Surrogate-model predictions

With ML-predicted HSE06, we obtain for Cl substituting for O immediately neighbouring the Sc_Mg substitutional defect in rock-salt MgO (remark: shallow levels aren't counted) a transition level below conduction band (+2/+1) of 1.07 eV.
With ML-predicted HSE06, we obtain for substitutional Ca on the Zr site as a nearest neighbour of Mg substituting for Zr in monoclinic ZrO2 (P21/c) a binding energy of the complex formed via Ca_Zr(-2) + Mg_Zr(-2) → Ca_Zr–Mg_Zr(-4) of -0.58 eV.
Calculations on the Sr-on-Si substitution immediately neighbouring one Si atom in place of a host N atom in β-Si3N4 with ML-predicted HSE06 (remark: shallow levels aren't counted) yield a thermodynamic +2/+1 level above the valence band of 1.37 eV.
Calculations on the Mo_Zr-H_i complex in ZrSiO4 (I41/amd) with ML-predicted HSE06 (remark: shallow levels aren't counted) yield a transition level above valence band (-1/-2) of 5.6 eV.
Calculations on B on the W sublattice paired with a vacant W site at nearest-neighbour distance in bulk 2H-WS2 with estimated HSE06 (remark: shallow levels aren't counted) yield a 0/-1 thermodynamic level (from VBM) of 0.37 eV.
Calculations on As occupying one Al site paired with Ga on the O sublattice at nearest-neighbour distance in theta-Al2O3 (C2/m) with estimated HSE06 yield a binding energy (positive if they attract) (As_Al(0) + Ga_O(-1) → As_Al–Ga_O(-1)) of 1.72 eV.
With estimated HSE06, we obtain for the Li-on-Hf substitution paired with an extra Hf atom between lattice sites at nearest-neighbour distance in polar orthorhombic HfO2 (remark: shallow levels aren't counted) a transition level above valence band (-1/-2) of 5.29 eV.
Calculations on the Li_B-Mg_B pair in zinc-blende BAs with ML-estimated HSE06 yield an equilibrium binding energy at mid-gap of -0.2 eV.
Calculations on the As_Ga-Mo_Ga pair in wurtzite GaN (P63mc) with surrogate HSE06 (remark: shallow levels aren't counted) yield a thermodynamic +1/0 level above the valence band of 2.55 eV.
With ML-HSE06, we obtain for substitutional Na on the Al sublattice next to Y replacing an Al atom in wurtzite AlN a binding energy with pair and constituents neutral of 0.21 eV.
With estimated HSE06, we obtain for a complex of substitutional Be on the Si sublattice and F substituting for O in α-quartz SiO2 (remark: shallow levels aren't counted) a transition level for 0/-1 relative to the VBM of 1.52 eV.
Calculations on interstitial Ge atoms carrying total charge +1 in AlAs (zinc-blende) with ML-estimated r2SCAN yield a migration barrier of 1.11 eV.